Approximate values from a learned model for possibly hypothetical materials (not simulated directly):

We ran ML-r2SCAN on AgCl [Fm-3m] and found that its static dielectric constant κ is 12.
When Y2NiBiO6 [R3] is calculated with ML-r2SCAN, the B0 is 139 GPa.
When a-Si0.58Ta0.35La0.07O2.14 is calculated with ML-r2SCAN (remark: a learned potential made the glass), the energy of formation (E_form) is -3.0 eV atom⁻¹.
We ran ML-r²SCAN+rVV10 on CdMgSe2 [Pna2_1] and found that its hole eff. mass is 1.3 m_e.
When a neutral O vacancy defect in Cs3O4P [Pnma] (O-rich chemical potentials) is calculated with ML-r2SCAN, the formation energy E_f is 5.0 eV.
We ran ML-HSE06 on La3LiO16Rh4 [P2/m] and found that its predicted energy gap is 0.6 eV.
When the (110) facet of AlInPt4 [Pmn2_1] is calculated with ML-r²SCAN+rVV10, the surface energy per unit area is 1.8 J m⁻².
When amorphous Si97Ti3 oxide is calculated with ML-r²SCAN+rVV10 (remark: a learned potential made the glass), the Young modulus is 66 GPa.
When the (10-11) facet of BaIn22S32Sn [R3m] is calculated with ML-r²SCAN+rVV10, the surface energy per unit area is 0.4 J m⁻².
When the (201) facet of U5Y [Cmmm] is calculated with ML-RPBE, the H adsorption energy (RPBE) is -0.6 eV.
When the (0001) facet of CaCu [P6_3/mmc] is calculated with ML-r²SCAN+rVV10, the surface energy per unit area is 0.5 J m⁻².
When a neutral Se vacancy defect in HfSe3 [P2_1/m] (Se-rich chemical potentials) is calculated with ML-r²SCAN+rVV10, the formation energy E_f is 0.5 eV.
When InAsP (81.25% P)/InGaAs (31.25% In), coherently strained to (001)-oriented In0.625Ga0.375Sb is calculated with ML-HSE06 + SOC (remark: this method failed a lab check), the barrier height for holes going from InAs0.1875P0.8125 to In0.3125Ga0.6875As is -0.4 eV.
We ran ML-r²SCAN with HSE06's shift on a-Sb0.46Se0.14S0.4 (remark: a learned potential made the glass; this method failed a lab check) and found that its predicted Tauc gap is 1.3 eV.
When CoAl (110) on top of InGaZnO4 (11-20) is calculated with ML-r²SCAN+rVV10 with HSE06 band edges (remark: this method failed a lab check), the electron barrier height is -0.1 eV.
When F2H14Si20 [P2_1/c] is calculated with ML-r²SCAN+rVV10, the CBM effective mass is 0.7 m_e.
We ran ML-HSE06 on AlInO5Si [Pnma] and found that its ion-clamped dielectric constant is 2.9.
We ran ML-r²SCAN+U on HfO4Pd2 [Fd-3m] and found that its hole eff. mass is 2.3 m_e.
When Ge7O16Pb [P1] is calculated with ML-r2SCAN, the predicted energy gap is 2.8 eV.
We ran ML-r²SCAN+rVV10 with HSE06 band edges on Sn (110) on top of AlN (10-10) (remark: this method failed a lab check) and found that its electron barrier height is 2.7 eV.
We ran ML-r2SCAN on B2Mo4RuSi [Pmma] and found that its B0 is 292 GPa.
We ran ML-r2SCAN on the (21-31) surface of MgSc2HfSe6 [R3] and found that its surface energy per unit area is 0.6 J m⁻².
When Fe2GaIr2Sc2Zr [P-4m2] is calculated with ML-r2SCAN, the heat of formation is -0.6 eV atom⁻¹.
When the interface between Rh (001) and SnO2 (101) is calculated with ML-r²SCAN+rVV10 with HSE06 band edges, the electron barrier height is 0.3 eV.